Estimates for ideal, clean interfaces

Formula, Functional, Work of separation [J/m²]
Pm-3m TiIr3 (111)/P6_3/mmc Dy (10-10), surrogate r2SCAN+rVV10, 3.95